tetragonal Fe2RhZn (P4/mmm)
functional: ML-r2SCAN
G: 67 GPa

monoclinic Ba3K14Mn8O26 (C2/m)
functional: ML-r²SCAN+rVV10
formation energy: -2.07 eV per atom

In5Ga4Sn15Bi4 (C2), (101) surface
functional: ML-r2SCAN
WF: 4.25 eV

triclinic BaGeIn2S6 (P1)
functional: ML-r2SCAN
high-frequency dielectric constant ε∞: 5.41

TiO2(101) [I4_1/amd] grown on InAs(110), coincidence cell 2
functional: ML-r²SCAN+rVV10
remark: this method failed a lab check
interfacial work of separation: 0.39 J m-2

rhombohedral Mo5O4S10Se6W5 (R3m)
functional: ML-r2SCAN
effective mass of electrons: 0.66 m_e

tetragonal BaN2Th2 (I4/mmm), N vacancy hopping, path: the easiest
functional: ML-r²SCAN on a learned potential's paths
migration barrier Em: 1.92 eV

glassy arsenic-antimony (46 at.% As and 54 at.% Sb)
functional: ML-r²SCAN with HSE06's shift
remark: a learned potential made the glass; this method failed a lab check
estimated optical band gap (Tauc): 0.36 eV

tetragonal Cd3HgMg4S8 (P-42m), (110) facet
functional: ML-r2SCAN
surface formation energy: 0.52 J m-2

triclinic ordered Hf0.875Zr0.125O2 (P1), Nb_Zr center
functional: ML-r²SCAN with HSE06 band edges
remark: further charges may be stable
(0/1+) thermodynamic transition level above the valence band edge: 3.67 eV

Hf3Si2 on SiGe(001)
functional: ML-r²SCAN with HSE06 band edges
remark: this method failed a lab check
Schottky barrier to the conduction band: 0.51 eV

La0.5Y0.5Al0.5In0.5O3/SrZr0.25Ti0.75O3, pseudomorphic on KNbO3(001)
functional: an ML model of a dielectric-dependent hybrid+SOC
remark: this method failed a lab check
valence band offset Ev(La0.5Y0.5Al0.5In0.5O3) − Ev(SrZr0.25Ti0.75O3): -0.21 eV